{"compound": "P21/c Bi2O3(010) on Fm-3m PbO(111)", "method": "ML-r²SCAN+rVV10", "remark": "this method failed a lab check", "work of interfacial separation [J m-2]": 0.35}
{"compound": "a-SiMgON (25.5 at.% Si, 17 at.% Mg, 36.2 at.% O and 21.3 at.% N)", "method": "ML-r²SCAN with HSE06's shift", "remark": "a learned potential made the glass; this method failed a lab check", "estimated Tauc band gap [eV]": 5.09}
{"compound": "face-centered cubic Au(110) on top of trirutile-type MgTa2O6(100)", "method": "ML-r²SCAN+rVV10 with HSE06 band edges", "remark": "this method failed a lab check", "barrier height ΦBn [eV]": 0.78}
{"compound": "monoclinic C9H21Bi", "space_group": "No. 7", "method": "ML-r²SCAN+rVV10", "rigidity modulus [GPa]": 4.44}
{"compound": "CrB2 on H-terminated diamond(110)", "method": "ML-r²SCAN", "interfacial energy γ [J m-2]": 1.90}
{"compound": "amorphous Hf0.7Ti0.3O2 on SiGe3", "method": "ML-r²SCAN with hybrid band edges", "remark": "a learned potential made the glass; this method failed a lab check", "electron barrier height [eV]": 1.59}
{"compound": "Bi", "space_group": "R-3m", "system": "dilute Ca solute", "method": "ML-r²SCAN+rVV10", "solution energy relative to the elemental solute [eV]": -0.98}
{"compound": "amorphous titanium silicon barium bismuth oxide (Ti0.65Si0.18Ba0.11Bi0.06O1.86)", "method": "ML-r²SCAN+rVV10", "remark": "a learned potential made the glass", "formation energy per atom [eV atom⁻¹]": -3.18}
{"compound": "amorphous yttrium silicon magnesium lanthanum oxide (Y0.34Si0.33Mg0.17La0.16O1.58)", "method": "ML-r²SCAN", "remark": "a learned potential made the glass", "estimated Eg including tail states [eV]": 4.41}
{"compound": "hexagonal MoSe2(0001)/scheelite-type SrZnF4(001) stack", "method": "ML-r²SCAN+rVV10 with HSE06 band edges", "valence band offset Ev(MoSe2) − Ev(SrZnF4) [eV]": 4.64}
{"compound": "ZrSiTe contact to single-layer BiOI", "method": "ML-r²SCAN+rVV10", "unrelaxed work of adhesion [J m-2]": 0.22}
{"compound": "KBaB5O9", "space_group": "P21/c", "method": "ML-DD-r²SCANH with spin-orbit coupling", "estimated electronic band gap [eV]": 9.30}
{"compound": "Al0.375Ga0.625As0.5625Sb0.4375–Cd0.125Mg0.875S0.4375Se0.5625 heterointerface (substrate: In0.05Ga0.95As(001))", "method": "ML-HSE06 + SOC", "remark": "this method failed a lab check", "conduction band offset Ec(Cd0.125Mg0.875S0.4375Se0.5625) − Ec(Al0.375Ga0.625As0.5625Sb0.4375) [eV]": -0.19}
{"compound": "orthorhombic SSc4Se2", "space_group": "No. 63", "method": "ML-r²SCAN", "rigidity modulus [GPa]": 39.3}
{"compound": "TiNiO3", "space_group": "P2/m", "system": "(111) surface", "method": "ML-r²SCAN", "γ_surf [J m-2]": 1.10}
{"compound": "tetragonal MnPTa", "space_group": "No. 129", "method": "ML-r²SCAN+rVV10", "plasma frequency [eV]": 2.80}